Properties predicted by machine learning for known or invented materials (not simulated directly).

We ran ML-r2SCAN on Au2Ba6CuPt [R3] and found that its plasma energy is 1.85 eV.

We ran ML-r2SCAN on Sc2HfRh4Zn [R-3m] and found that its plasma energy is 3.21 eV.